formula  theory  remark  static dielectric constant
silicon sodium boron aluminum oxide glass (Si0.39Na0.29B0.16Al0.16O1.405)  ML-DFT (r2SCAN)  a learned potential made the glass  5.40
amorphous Ta72La24Ni4 oxynitride with 36% N  ML-DFT (r2SCAN)  a learned potential made the glass  24.1
As-Si glass (31 at.% Si, balance As)  ML-DFT (r2SCAN)  a learned potential made the glass  12.1
lead silicon yttrium phosphorus oxide glass (Pb0.54Si0.2Y0.14P0.12O1.45)  ML-DFT (r2SCAN)  a learned potential made the glass  15.4
HZO glass (Zr:Hf = 88:12)  ML-DFT (r2SCAN)  a learned potential made the glass  23.8
hafnium strontium oxide glass (Hf0.62Sr0.38O1.62)  ML-DFT (r2SCAN)  a learned potential made the glass  15.8
amorphous Zn35In35Sn30 oxide  ML-DFT (r2SCAN)  a learned potential made the glass  15.3
amorphous Co53Ca32Al15 oxide  ML-DFT (r2SCAN)  a learned potential made the glass  12.4
amorphous Si57Zr18La14P11 oxide  ML-DFT (r2SCAN)  a learned potential made the glass  8.2
amorphous Cu56Ti44 at 2.854 g/cm³  ML-DFT (r2SCAN)  a learned potential made the glass  17.7
hafnium barium silicon oxide glass (Hf0.44Ba0.34Si0.22O1.66)  ML-DFT (r2SCAN)  a learned potential made the glass  13.1
Te-Ge glass (9 at.% Ge, balance Te)  ML-DFT (r2SCAN)  a learned potential made the glass  35.6
amorphous Hf61S39 oxynitride with 46% N  ML-DFT (r2SCAN)  a learned potential made the glass  18.7
gallium zinc tungsten oxide glass (Ga0.45Zn0.44W0.11O1.445)  ML-DFT (r2SCAN)  a learned potential made the glass  12.5
tantalum bismuth lead oxide glass (Ta0.53Bi0.28Pb0.19O1.935)  ML-DFT (r2SCAN)  a learned potential made the glass  23.2
tungsten silicon oxide glass (W0.94Si0.06O2.94)  ML-DFT (r2SCAN)  a learned potential made the glass  11.5
silicon indium aluminum oxide glass (Si0.53In0.36Al0.11O1.765)  ML-DFT (r2SCAN)  a learned potential made the glass  8.0
niobium zirconium aluminum oxide glass (Nb0.54Zr0.4Al0.06O2.24)  ML-DFT (r2SCAN)  a learned potential made the glass  22.1
amorphous Si76Fe11B8P5 oxide  ML-DFT (r2SCAN)  a learned potential made the glass  4.15
titanium tantalum lanthanum oxide glass (Ti0.36Ta0.34La0.3O2.02)  ML-DFT (r2SCAN)  a learned potential made the glass  23.5
gallium tin oxide glass (Ga0.77Sn0.23O1.615)  ML-DFT (r2SCAN)  a learned potential made the glass  12.3
Mg-N-Te-Ta glass (18 at.% N, 11 at.% Te and 9 at.% Ta, balance Mg, density 2.153 g/cm³)  ML-DFT (r2SCAN)  a learned potential made the glass  14.2
Se-Sb-As-Ge glass (19 at.% Sb, 11 at.% As and 5 at.% Ge, balance Se)  ML-DFT (r2SCAN)  a learned potential made the glass  16.5
amorphous La48Si47Y5 oxide  ML-DFT (r2SCAN)  a learned potential made the glass  14.5